Machine-learning estimates (not first-principles results)

Zn3BeSe4 (space group P-43m) | ML-DFT (r2SCAN) | F_vib including zero-point energy at 100 K: 31.4 meV per atom